Machine-learning estimates, not calculations

Task: estimate the ML-estimated r²SCAN+rVV10 result for Pnma MoO3(100) on P21/m ZrSe3(001).
Answer: ideal work of separation 0.25 J m⁻²

Task: estimate the ML-estimated r²SCAN+rVV10 result for Fm-3m ZrO2(110) on P4/nmm BiOCl(001).
Answer: ideal work of separation 0.37 J m⁻²